Surrogate-model predictions for materials that may not exist

With ML-DFT (r2SCAN), we obtain for a LaSc gate on a-Al2O3 (remark: a learned potential made the glass; this method failed a lab check) a metal gate effective work function of 3.41 eV.
Calculations on amorphous Si29.1Sr6.4O64.5 with an ML model of a learned potential yield a dens. of 2.64 g/cm3.
Calculations on a-SiO2/(La,Mo)O_x/a-HfO2 (La:Mo = 50:50 in the interlayer) with ML-DFT (r2SCAN) (remark: a learned potential made the glass; this method failed a lab check; the HfO2 is largely crystalline) yield a change in threshold voltage of -0.442 V.
Calculations on Hf2TiO (I4/mmm) with ML-DFT (r2SCAN) yield a heat of formation of -1.42 eV atom⁻¹.
Calculations on Bi12SnO19 (R3) with ML-DFT (r2SCAN) yield a rigidity modulus of 19.3 GPa.
Calculations on ScZr4C4 (C2/m) with ML-DFT (r2SCAN) yield a heat of formation of -0.88 eV atom⁻¹.
Calculations on Li2CdGeCl6 (R3) with ML-r2SCAN+rVV10 yield a conduction-band effective mass of 0.90 mₑ.
With ML-DFT (r2SCAN), we obtain for Zr4Mn10FeSn6Mo8 (P63mc) a Drude plasma energy ħΩ_p of 1.35 eV.
Calculations on Ra3Mn2O8 (R-3m) with ML-PBEsol+U (remark: without LO-TO splitting) yield a highest optical phonon frequency at Γ of 819 cm-1.
With ML-DFT (r2SCAN), we obtain for TiZn7Sn5PtAu2 (Pmma) a predicted electronic band gap of 0.00 eV.
With ML-r2SCAN and r2SCAN+rVV10, we obtain for CaCdS2 (Pnma) a static relative permittivity of 16.0.
Calculations on ZnSi3Ni4Rh4 (P3m1) with ML-r2SCAN+rVV10 yield a predicted electronic band gap of 0.00 eV.